Machine-learning estimates, not calculations

According to estimated HSE06, an extra, interstitial sodium atom beside zirconium at a hafnium site in monoclinic HfO2 has an equilibrium binding energy at the conduction band's bottom of 0.28 eV.